Ba8Ca4P3N3 (space group Immm, #71), (121) face by ML-RPBE -> CO adsorption energy (RPBE) -1.23 eV
lanthanum yttrium protactinium carbide LaY3Pa4C8 (space group R-3m, #166), (01-12) face by ML-RPBE -> DFT-RPBE adsorption energy E_ads of N -1.14 eV
Al2GeTe (space group I-42d, #122), (110) face by an ML model of the study of adsorption in HSE06+D4 (starting from r2SCAN's structures) -> S adsorption energy (HSE06+D4) -0.95 eV
Ni3TaTe4Ag (space group P3m1, #156), (0001) face by ML-r2SCAN -> COOH adsorption energy (r2SCAN) -0.25 eV
intermetallic UPdIn (space group P-62m, #189), (10-10) face by ML-RPBE -> DFT-RPBE adsorption energy E_ads of H -0.35 eV
potassium rubidium vanadium selenide KRbVSe7 (space group P4/mmm, #123), (102) face by ML-r2SCAN -> hydrogen adsorption energy calculated with the r²SCAN functional 0.27 eV
Ta12Mn4Nb4AlGa3 (space group P2_1/m, #11), (101) face by an ML model of the study of adsorption in HSE06 (starting from r2SCAN+rVV10's structures) -> CO adsorption energy (HSE06) -2.80 eV
thorium molybdenum germanide ThMo4Ge2 (space group Pnnm, #58), (110) face by an ML model of the study of adsorption in HSE06 (starting from r2SCAN's structures) -> COOH adsorption energy (HSE06) -2.08 eV
intermetallic VRh3 (space group Pm-3m, #221), (111) face by ML-r2SCAN -> CO adsorption energy (r2SCAN) -2.17 eV
yttrium rhodium telluride Y5Rh2Te2 (space group Cmce, #64), (111) face by ML-r2SCAN -> fluorine adsorption energy calculated with the r²SCAN functional -3.16 eV
iron cobalt silicide FeCoSi2 (space group R3, #146), (01-12) face by ML-RPBE -> DFT-RPBE adsorption energy E_ads of O -0.27 eV
LaIr2 (space group Fd-3m), (100) surface by ML-RPBE -> DFT-RPBE adsorption energy E_ads of H -0.73 eV
VRe4Si4 (space group Cm), (101) surface by ML-r2SCAN -> oxygen adsorption energy calculated with the r²SCAN functional -1.25 eV
indium scandium nitride In3ScN4 (space group Cm, #8), (010) face by an ML model of the study of adsorption in HSE06 (starting from r2SCAN's structures) -> energy of hydrogen adsorption with the Heyd–Scuseria–Ernzerhof (HSE06) functional -1.10 eV
copper aluminum sulfide CuAl2S4 (space group I-42m, #121), (114) face by ML-RPBE -> CO adsorption energy (RPBE) -0.56 eV
MnCoSiAu2 (space group P1), (001) surface by ML-r2SCAN -> hydrogen adsorption energy calculated with the r²SCAN functional 0.05 eV
intermetallic V3Rh4Zn (space group Pmma, #51), (010) face by ML-RPBE -> DFT-RPBE adsorption energy E_ads of H -0.53 eV
sodium gallium chromium sulfide Na3GaCr2S6 (space group C2/m, #12), (10-1) face by an ML model of the study of adsorption in HSE06 (starting from r2SCAN's structures) -> energy of sulfur adsorption with the Heyd–Scuseria–Ernzerhof (HSE06) functional 0.49 eV
Pb2Y4N3 (space group R-3m), (10-14) surface by ML-r2SCAN -> hydrogen adsorption energy calculated with the r²SCAN functional -0.56 eV
yttrium manganese oxide Y2MnO2 (space group I4/mmm, #139), (103) face by ML-RPBE -> DFT-RPBE adsorption energy E_ads of H -0.55 eV
nickel monosilicide (space group Cmcm, #63), (111) face by ML-RPBE -> DFT-RPBE adsorption energy E_ads of H -0.26 eV
magnesium mercury zinc telluride Mg2HgZn2Te5 (space group I-4m2, #119), (1110) face by ML-RPBE -> DFT-RPBE adsorption energy E_ads of H 1.28 eV
nickel gallium germanide Ni15GaGe4 (space group Immm, #71), (112) face by ML-RPBE -> CH3 adsorption energy (RPBE) 0.59 eV
Cu2Gd2GeSiS8 (space group C2), (10-1) surface by an ML model of the study of adsorption in HSE06+D4 (starting from r2SCAN's structures) -> H adsorption energy (HSE06+D4) 0.03 eV